Machine-learning estimates, not calculations

formula; functional; remark; work of separation [J/m²]
copper germanium telluride (010) (Imm2) on a hafnium oxide (100) (P42/nmc) substrate; surrogate r²SCAN+rVV10; this method failed a lab check: work of separation; 0.45
PdCu3(100) (Pm-3m) on a zirconia(100) (P42/nmc) substrate; surrogate r²SCAN+rVV10; this method failed a lab check: work of separation; 1.46
PrPt2(111) (Fd-3m) on a SrMg2Bi2(0001) (P-3m1) substrate; surrogate r²SCAN+rVV10; this method failed a lab check: work of separation; 1.94
yttrium sesquicarbide (100) (I-43d) on a hafnium digermanide (010) (Cmcm) substrate; surrogate r²SCAN+rVV10; -; 2.28
SrPd5(10-10) (P6/mmm) on an YbHg(100) (Pm-3m) substrate; surrogate r²SCAN+rVV10; -; 3.71
Nb4N5(001) (I4/m) on a zinc diphosphide (001) (P43212) substrate; surrogate r²SCAN+rVV10; this method failed a lab check: work of separation; 1.12
P213 RhSi(110) on Pnnm InS(010); surrogate r²SCAN+rVV10; this method failed a lab check: work of separation; 1.25
CuAl(10-1) (C2/m) on a CuAu(101) (P4/mmm) substrate; surrogate r²SCAN+rVV10; -; 2.77
P63/mmc Ho(10-10) on Pnma Ni2Ge(100); surrogate r²SCAN+rVV10; -; 3.34
Pm-3m TiRu(110) on R-3m KPrS2(10-14); surrogate r²SCAN+rVV10; this method failed a lab check: work of separation; 1.58
TiRe(100) (Pm-3m) on a protactinium nitride (100) (Fm-3m) substrate; surrogate r²SCAN+rVV10; -; 4.35
Pt3Sn(111)/ε-TaN-type tantalum nitride (10−11); surrogate r²SCAN+rVV10; this method has passed no lab check, and failed one on pairs that react; 3.05
LaRh2(111) (Fd-3m) on a ruthenium diarsenide (010) (Pnnm) substrate; surrogate r²SCAN+rVV10; this method failed a lab check: work of separation; 2.5
carbon(0001) (P63/mmc) on a potassium(111) (Im-3m) substrate; surrogate r²SCAN+rVV10; -; 0.5
Ibam Ti6Ge5(011) on P63/mmc Tc(10-10); surrogate r²SCAN+rVV10; -; 4.32
Pm-3m KZnF3(110) on R-3m RbDyS2(10-14); surrogate r²SCAN+rVV10; -; 0.74
iridium(100) (Fm-3m) on a VFeSb(100) (F-43m) substrate; surrogate r²SCAN+rVV10; this method failed a lab check: work of separation; 4.28
zirconium ditelluride (0001) (P-3m1) on a sodium bromide (100) (Fm-3m) substrate; surrogate r²SCAN+rVV10; this method failed a lab check: work of separation; 0.18
iridium(111)/lanthanum aluminate (10−14); surrogate r²SCAN+rVV10; this method failed a lab check: a work of adhesion's change between two substrates; 1.45
lithium(110)/pentatitanium trisilicide (10−10); surrogate r²SCAN+rVV10; this method has passed no lab check, and failed one on pairs that react; 1.97
strontium(10-10) (P63/mmc) on a Ni3Ge(100) (Pm-3m) substrate; surrogate r²SCAN+rVV10; -; 2.56
SrPd5(10-10) (P6/mmm) on a chromium dioxide (101) (P42/mnm) substrate; surrogate r²SCAN+rVV10; -; 2.23
lanthanum monoselenide (100) (Fm-3m) on a FeCo(110) (Pm-3m) substrate; surrogate r²SCAN+rVV10; -; 1.96
LaCu2(10-10) (P6/mmm) on a sodium(111) (Im-3m) substrate; surrogate r²SCAN+rVV10; -; 1.35